Surrogate-model predictions

surrogate r2SCAN+rVV10 run on CuSe2(010) [Pnnm] on ThRh3(100) [Pm-3m] finished: work of separation W_sep = 3.3 J/m2
surrogate r2SCAN+rVV10 run on Sc2C(01-11) [P-3m1] on Ag(100) [Fm-3m] finished: work of separation W_sep = 1.9 J/m2
surrogate r2SCAN+rVV10 run on K3As(0001) [P6_3/mmc] on SiS2(100) [Ibam] finished: work of separation W_sep = 0.2 J/m2
surrogate r2SCAN+rVV10 run on Fm-3m Co(111) on P42/mnm IrO2(110) finished: work of separation W_sep = 2.7 J/m2
surrogate r2SCAN+rVV10 run on I4/mmm NbPd3(001) on Cmcm ZrSi(010) finished: work of separation W_sep = 4.7 J/m2
surrogate r2SCAN+rVV10 run on C2/m Hf2Te(001) on Fm-3m Cu(110) finished: work of separation W_sep = 1.9 J/m2
surrogate r2SCAN+rVV10 run on HfB2(0001) [P6/mmm] on La10Si8O3(10-10) [P6/mmm] finished: work of separation W_sep = 3 J/m2
surrogate r2SCAN+rVV10 run on P213 RhSi(100) on P-3m1 La2O3(0001) (remark: this method failed a lab check: work of separation) finished: work of separation W_sep = 1.3 J/m2
surrogate r2SCAN+rVV10 run on Nb2Se9(001) [P-1] on BiOF(001) [P4/nmm] finished: work of separation W_sep = 0.2 J/m2